Compound; Symmetry; Method; Basal-plane hole effective mass [m_e]
ScVO₃; R-3; ML-r²SCAN+U; 8.6